| compound | theory | VBO (LiCoO2 − In2Si2O7) [eV] |
|---|---|---|
| rhombohedral LiCoO2(10-14) on top of monoclinic In2Si2O7(110) | ML-r2SCAN+rVV10 with HSE06 band edges | 1.69 |